## Mg3O3(AsO4) (R3m)
ML-HSE results
high-frequency dielectric constant ε∞: 2.68